Estimates, from a fitted model

ML-estimated atomic volume [Å³ per atom]:
KTaAgS$_{3}$, 22.8
KCrGe2O6, 12.88
potassium hexafluorocobaltate(III), 15.90
CoGeBO$_{4}$, 9.90
KMnCrF6 (P321), 14.17
GdCd$_{2.3}$Mg$_{0.7}$, 23.7
AgIn(GeO$_{3}$)$_{2}$, 13.04
SrLi$_{2}$P$_{2}$O$_{7}$, 12.38
BaGd2PdSe5, 25.8
CaH$_{4}$C$_{4}$I$_{2}$N$_{2}$ (#11), 16.58
SrLiSb$_{2}$Ta$_{3}$O$_{12}$, 13.34
RbB$_{3}$Cr$_{2}$O$_{8}$(OH)$_{6}$ (#166), 11.31
InH$_{5}$BrOF$_{4}$, 12.80
LiCu2H11C5SBr2, 11.93
NdVSi3, 16.98
NaInF4, 12.60